ML estimates for materials that may not exist (not simulated directly)

Sr on Ag's site in Ag2ZnZrTe4 [I-4] was studied in ML-r2SCAN+rVV10 with HSE06 band edges (remark: further charges may be stable), where its charge-state transition level (+1/0) under the CBM equals 0.20 eV.
Within ML-hybrid DFT (HSE06), Te on Hg's site in ZnHgTe2 [I-42d] (remark: further charges may be stable) is found to have a charge-state transition level (+1/0) under the CBM of 0.81 eV.
Promethium at the gallium position (Pm$_{Ga}$) in tetragonal gallium aluminum antimonide (GaAlSb$_2$) [P-4m2, No. 115] was studied in ML-hybrid DFT (HSE06) (remark: further charges may be stable; 4f levels left out), where its charge-state transition level (+1/0) under the CBM equals 1.24 eV.
Within ML-r2SCAN with HSE06 band edges, manganese at the scandium position (Mn$_{Sc}$) in monoclinic Sc$_2$S$_3$ (discandium trisulfide) [C2/m, No. 12] (remark: further charges may be stable) is found to have a charge-state transition level (+1/0) under the CBM of 1.50 eV.
A vacancy on the fluorine sublattice (V$_{F}$) in fluorite-type radium difluoride was studied in ML-r2SCAN with HSE06 band edges (remark: further charges may be stable), where its charge-state transition level (+1/0) under the CBM equals 1.61 eV.
Lead at the cadmium position (Pb$_{Cd}$) in tetragonal mercury cadmium sulfide (Hg$_3$CdS$_4$) [I-42m, No. 121] was studied in ML-hybrid DFT (HSE06) (remark: further charges may be stable), where its charge-state transition level (+1/0) under the CBM equals 0.03 eV.
Selenium at the arsenic position (Se$_{As}$) in monoclinic Zn$_3$(AsO$_4$)$_2$ (trizinc diarsenate) [P2$_1$/c, No. 14] was studied in ML-DD-RSH-CAM (remark: further charges may be stable), where its charge-state transition level (+1/0) under the CBM equals 1.39 eV.
La on Ca's site in Li4Ca2MgSi2N6 [C2/m] was studied in ML-hybrid DFT (HSE06) (remark: further charges may be stable), where its charge-state transition level (+1/0) under the CBM equals 0.61 eV.
Within ML-r2SCAN+rVV10 with HSE06 band edges, phosphorus on the beryllium site (P$_{Be}$) in monoclinic BeSiAsP [Cm, No. 8] (remark: further charges may be stable) is found to have a charge-state transition level (+1/0) under the CBM of 0.23 eV.
Within ML-hybrid DFT (HSE06), niobium on the gallium site (Nb$_{Ga}$) in wolframite-type gallium orthoniobate (remark: further charges may be stable) is found to have a charge-state transition level (+1/0) under the CBM of 0.72 eV.
Within ML-r2SCAN+rVV10 with HSE06 band edges, europium at the sodium position (Eu$_{Na}$) in cubic Na$_2$Se (disodium selenide) [Fm-3m, No. 225] (remark: further charges may be stable) is found to have a charge-state transition level (+1/0) under the CBM of 0.30 eV.
Sulfur at the arsenic position (S$_{As}$) in monoclinic strontium arsenide (SrAs$_2$) [Pc, No. 7] was studied in ML-hybrid DFT (HSE06) (remark: further charges may be stable), where its charge-state transition level (+1/0) under the CBM equals 0.38 eV.